Neither calculated nor measured, every value below is a machine-learned model's estimate of what the named method would find. Some random noise has been added.

For a system consisting of Au on Ge's site next to Au on Si's site in zinc-blende SiGe (F-43m, an ordered alloy), the surrogate HSE06 association energy for neutral defects (energy released on pairing) is 0.69 eV.
The surrogate HSE06 functional places the trap binding energy (last interstitial only, all species neutral, positive if trapped) for the S interstitial trapped by the dopant-decorated vacancy AlV in diamond-cubic germanium (Fd-3m) at 3.9 eV.
The work of separation (relaxed separated slabs minus the joined interface, per unit area, with the impurity on its preferred side) that surrogate r2SCAN+rVV10 assigns to the Nb(110)/TiN(001) stack with Ti at an areal density of 2.2 nm^-2 between the layers (remark: this method has passed no lab check, and failed one on pairs that react) is about 2.9 J m-2.
As for Mg on a host lattice site placed at the Ti<sub>3</sub>Au-on-Si(001) interface (remark: an idealized interface), the minimum segregation energy (interface minus semiconductor interior, at the most favourable site) with surrogate r2SCAN comes out at -2.86 eV.
This section concerns a defect pair of Zn substituting for Ge and interstitial vanadium in zinc-blende SiGe (an ordered alloy), whose association energy (energy released on pairing) for neutral pair from neutral constituents in surrogate HSE06 is 1.6 eV.
The relaxed separation work that surrogate r2SCAN+rVV10 assigns to the In(101)/Ta-terminated Ta<sub>2</sub>N(0001) interface with Cl at a dose of 3.3e14 cm^-2 (remark: this method has passed no lab check, and failed one on pairs that react) is 1.8 J m-2.
